Estimated by a model fitted to DFT

Ti (P63/mmc), strontium migration by the vacancy mechanism, hcp, on Ti's site, paired with a vacancy of Ti
functional: ML-r2SCAN
diffusion barrier: 1.06 eV

Y3Al5O12, interstitial Ba atoms in charge state +2, garnet
functional: ML-predicted r2SCAN
migration enthalpy: 1.33 eV

InGaAs2 (P-4m2), interstitial Ba atom in charge state +2, ordered zinc-blende
functional: surrogate r2SCAN
rate-limiting migration barrier: 1.32 eV

SiC (F-43m), migration of interstitial Sn, 3C, charge 0
functional: ML-predicted r2SCAN
activation energy for migration: 2.21 eV

Au, vacancy-mediated Zr_Au (V_Au partner), fcc
functional: ML-predicted r2SCAN
energy barrier for diffusion (excluding formation): 0.7 eV

Al2O3, Cu_int in charge state +2, θ-phase
functional: estimated HSE06
energy barrier for diffusion (excluding formation): 0.5 eV

Mo (Im-3m), vacancy-mediated O diffusion, bcc, on Mo's site, paired with a vacancy of Mo
functional: ML-estimated r2SCAN
energy barrier for diffusion (excluding formation): 1.32 eV

β-Si3N4, C_i in charge state -2
functional: ML-predicted HSE06
migration enthalpy: 1.11 eV

ZrO2, interstitial He atoms [0], tetragonal
functional: ML-HSE06
hopping barrier for long-range diffusion: 1.25 eV

GeO2 (P3121), interstitially diffusing As in the +5 charge state, α-quartz
functional: surrogate HSE06
activation energy for migration: 1.47 eV

Ag (Fm-3m), substitutional P on the Ag sublattice diffusing with a Ag vacancy, fcc
functional: surrogate r2SCAN
migration energy: 0.48 eV

zinc-blende AlAs, O interstitial [-2]
functional: estimated HSE06
migration barrier: 2.11 eV

HfO2 (P21/c), Bi migration by the interstitial mechanism, monoclinic, charge +1
functional: ML-HSE06
migration barrier: 2.17 eV

zinc-blende BAs, Ge on the B site paired with a B vacancy with charge 0
functional: ML-predicted r2SCAN
energy barrier for diffusion (excluding formation): 4.06 eV

SnO (P4/nmm), Te on the O site paired with a O vacancy [0], tetragonal
functional: ML-estimated r2SCAN
energy barrier for diffusion (excluding formation): 2.23 eV

SiGe, Sn atom at an interstitial site, q = -1, ordered zinc-blende
functional: ML-estimated HSE06
migration barrier: 1.07 eV

anatase TiO2, -6 state of Be substituting Ti and migrating via a Ti vacancy
functional: ML-estimated r2SCAN
rate-limiting migration barrier: 1.89 eV

CaF2, N atom at an interstitial site in charge state -3, fluorite-type
functional: estimated r2SCAN
migration barrier: 1.52 eV

zinc-blende ZnSe, interstitially diffusing Sn with charge 0
functional: estimated r2SCAN
migration energy: 0.67 eV

Sc2O3 (Ia-3), Be atom at an interstitial site with charge +2, bixbyite
functional: estimated r2SCAN
long-range migration barrier: 1.87 eV

TaN, Fe_N-V_N pair, WC-type
functional: ML-estimated r2SCAN
migration barrier: 4.74 eV

CdTe, F_Te + V_Te complex with charge -1, zinc-blende
functional: ML-estimated r2SCAN
migration barrier: 1.92 eV

Cu2O (Pn-3m), interstitial silicon diffusion, cuprite, charge +4
functional: surrogate HSE06
long-range migration barrier: 1.09 eV

wurtzite GaN, 0 state of Mo on interstitial sites
functional: ML-r2SCAN
diffusion barrier: 1.78 eV

MgO (Fm-3m), Y migration by the vacancy mechanism, rock-salt, on Mg's site, paired with a vacancy of Mg, charge -1
functional: ML-HSE06
migration barrier: 2.79 eV

ZrSiO4 (I41/amd), interstitial Bi in charge state +1, zircon-type
functional: ML-HSE06
migration barrier: 0.36 eV

SiO2 (P3221), Pd in interstitial configuration in charge state +2, α-quartz
functional: estimated HSE06
rate-limiting migration barrier: 0.51 eV

fluorite-type CoSi2, Co-site As with an adjacent Co vacancy
functional: ML-r2SCAN
long-range migration barrier: 2.84 eV

zinc-blende InP, H in interstitial configuration carrying total charge -1
functional: estimated r2SCAN
energy barrier for diffusion (excluding formation): 1.09 eV

ZnTe (F-43m), He in interstitial configuration with charge +2, zinc-blende
functional: estimated r2SCAN
migration enthalpy: 0.74 eV

Ga2O3, interstitially diffusing Cr in the +2 charge state, β-phase
functional: ML-estimated HSE06
diffusion barrier: 0.58 eV

ZnS, Si interstitial with charge 0, zinc-blende
functional: estimated r2SCAN
migration energy: 0.78 eV